Machine-learning estimates, not calculations

crystal  space group  case  functional  remark  result
polar orthorhombic hafnium dioxide  Pca2₁  C_O–Ni_Hf complex  ML-estimated HSE  shallow levels aren't counted  (0/+2) CTL above the VBM 3.41 eV
4H-SiC  P63mc  F on C's site next to S on C's site  ML-estimated HSE  shallow levels aren't counted  (-1/0) CTL above the VBM 3.08 eV
cubic diamond (carbon)  -  P_C–Hᵢ complex  ML-HSE  shallow levels aren't counted  (0/+1) CTL above the VBM 2.22 eV
tetragonal zirconium oxide  -  Pd diffusing interstitially, +2 charge state  estimated HSE  -  migration barrier 2.26 eV
diamond cubic Si  Fd-3m  Ga on Si's site next to Se on Si's site  ML-estimated HSE  -  Eb (Ga_Si⁻¹ + Se_Si⁺² -> (Ga_Si–Se_Si)⁺¹, positive means attraction) 1.41 eV
θ-aluminium oxide  -  Al-vacancy-assisted migration of Al-site Fe, -2 charge state  surrogate r²SCAN  -  migration barrier 2.73 eV
wurtzite gallium mononitride  P6₃mc  Si_N–Kᵢ complex  ML-estimated HSE  -  Eb (Si_N⁰ + Kᵢ⁺¹ -> (Si_N–Kᵢ)⁺¹, positive means attraction) 0.35 eV
alpha-quartz SiO2  P3221  Al on Si's site next to Se on O's site  surrogate HSE  -  Eb (Al_Si⁻¹ + Se_O⁰ -> (Al_Si–Se_O)⁻¹, positive means attraction) 0.15 eV
monoclinic hafnium zirconate  Pc  As_O–V_Hf complex, an ordered alloy  estimated HSE  -  Eb (As_O⁺⁵ + V_Hf⁻² -> (As_O–V_Hf)⁺³, positive means attraction) 7.32 eV